Surrogate-model predictions (not simulated directly).

When BaAgP (space group P-6m2, No. 187) is calculated with ML-r2SCAN+rVV10 and r2SCAN, the maximum energy harvesting figure of merit is 0.30 GPa.